{"compound": "triclinic Ba2PbOs3Se12", "space_group": "P-1, No. 2", "method": "ML-DFT-r2SCAN", "estimated band gap [eV]": 0.37}